ML estimates (not calculations):

Compound; Symmetry; Case; Method; Remark; Result
BaGeTeO₆; Pc, #7; interstitial O (Oᵢ), defect formation energy minimized over growth conditions; ML-r2SCAN with HSE06 band edges; further charges may be stable; ΔHf (EF = E_VBM + Eg/2) 2.79 eV
Cu2GaAlO4; P-3m1; Si on Al's site, in the growth that favours it most; ML-r2SCAN with HSE06 band edges; further charges may be stable; ΔHf (EF = E_VBM + Eg/2) 1.83 eV
Cu₂GaBS₄; I-4, #82; interstitial H (Hᵢ), defect formation energy minimized over growth conditions; ML-r2SCAN with HSE06 band edges; further charges may be stable; ΔHf (EF = E_VBM + Eg/2) 1.84 eV
Be₆Cd₂HgS₉ (beryllium cadmium mercury sulfide); R-3m, #166; Ag substitutional on Cd (Ag_Cd), defect formation energy minimized over growth conditions; ML-r2SCAN+rVV10 with HSE06 band edges; further charges may be stable; ΔHf (EF = E_VBM + Eg/2) -0.19 eV
Hf₃MnV₈S₁₂ (hafnium manganese vanadium sulfide); C2/m, #12; interstitial Hf (Hfᵢ), defect formation energy minimized over growth conditions; ML-r2SCAN with HSE06 band edges; further charges may be stable; ΔHf (EF = E_VBM + Eg/2) 3.49 eV
TbInO₃ (terbium indium oxide); R-3c, #167; O vacancy (V_O); an ML model of the study of a defect (r2SCAN, against HSE06's band edges); further charges may be stable; ΔEf of the defect at midgap under optimal growth conditions for its formation 0.74 eV
Mg3ZnCu4O8; I4/m; Al on Cu's site, in the growth that favours it most; ML-r2SCAN with HSE06 band edges; further charges may be stable; ΔHf (EF = E_VBM + Eg/2) 1.40 eV
orthopyroxene MgGeO₃; -; Cl substitutional on O (Cl_O), defect formation energy minimized over growth conditions; ML-r2SCAN with HSE06 band edges; further charges may be stable; ΔHf (EF = E_VBM + Eg/2) 1.05 eV
Rb6Co2O3Br4; C2/c; S on Br's site; an ML model of the study of a defect (r2SCAN+rVV10, against HSE06's band edges, with one trapped carrier's self-interaction removed); further charges may be stable; ΔEf of the defect at midgap under optimal growth conditions for its formation 0.78 eV
AgMg₂GaS₄ (silver magnesium gallium sulfide); I-42m, #121; O substitutional on Ga (O_Ga), defect formation energy minimized over growth conditions; ML-r2SCAN with HSE06 band edges; further charges may be stable; ΔHf (EF = E_VBM + Eg/2) 3.53 eV
BiSbS3; Pnma; Dy on Bi's site, in the growth that favours it most; ML-r2SCAN+rVV10 with HSE06 band edges; further charges may be stable; ΔHf (EF = E_VBM + Eg/2) 0.29 eV
BaCaAsF; P4/nmm, #129; K substitutional on Ba (K_Ba), defect formation energy minimized over growth conditions; ML-r2SCAN with HSE06 band edges; further charges may be stable; ΔHf (EF = E_VBM + Eg/2) 0.44 eV